Approximate values: calculated results with some random noise added.

For the Ge-Li pair (Ge_Al–Li_Al) in aluminum nitride (AlN), approximate HSE gives the complex binding energy for EF at the VBM (positive = bound) as about -0.77 eV.
The table lists the approximate r²SCAN bulk-to-interface segregation energy ΔE_seg (AlAs bulk reference) for the AlAs/GaAs(001) heterojunction with an interfacial Cl interstitial (sheet concentration of 1.56×10¹⁴ atoms/cm²) as about -0.02 eV.
The short answer is that the approximate HSE (-/0) thermodynamic transition level above the valence band edge for the O-vacancy pair (O_S–V_S) in 2H-tungsten disulphide (P63/mmc) is 1.0 eV.
Modelling GaAs0.75Sb0.25/In0.5Ga0.5As on InP(001) with approximate HSE06 with spin–orbit coupling, one finds that the valence band offset of GaAs0.75Sb0.25 with respect to In0.5Ga0.5As is about 0.11 eV.
With exchange and correlation described by approximate HSE06 with spin–orbit coupling, the change in electron Schottky barrier height for B substituting for Si in atomic plane 2 of the interface between amorphous Ti0.50(Si,Ge)0.50 and Si0.5Ge0.5 (site 1, coordinated by 3 Ge and 1 Si, sample 4) is 0.09 eV.
For the ideal work of separation with unrelaxed surfaces of Al2O3 with a crystalline Ti3WN4 overlayer, interfacial oxygen 2 nm⁻² (remark: a learned potential made the glass), approximate r²SCAN yields 3.17 J/m^2.
The table lists the approximate HSE metastable (2-/-) thermodynamic transition level below the conduction band edge for the Al-Sr pair (Al_Zr–Sr_Hf) in ordered Hf0.5Zr0.5O2 (Pc, chemically ordered alloy) (remark: the host may rearrange around Al_Zr–Sr_Hf(-1)) as 3.15 eV.
Within approximate r2SCAN+rVV10, the work of separation (WoS) for a film of Ga2AsP(001) (P-4m2) [zincblende (100)] on SrMg2Sb2(0001) (P-3m1) comes to about 1.41 J/m^2.
Within approximate HSE, the (-/0) thermodynamic transition level below the conduction band edge for a Ca dopant on an Y site in cubic yttria comes to about 5.15 eV.
Approximate r²SCAN | Mg in place of Al or Ga at the interface of Al0.25Ga0.75As on GaAs(001) (1.56×10¹⁴ per cm²) | energy at the Al site in bulk Al0.25Ga0.75As relative to the main interface site | 0.01 eV
Approximate r2SCAN (VASP, relaxed) change in electron Schottky barrier height for the Sb_Si defect coordinated to 3 Co and 2 Si at site 3 in plane 1 of Si/a-Co0.50Si0.50 junction sample 4: -0.2 eV.
According to approximate PBE0, the (+/2+) thermodynamic transition level above the valence band edge for Ca on Al's site next to interstitial Cu in α-Al2O3 (R-3c) equals 1.14 eV.
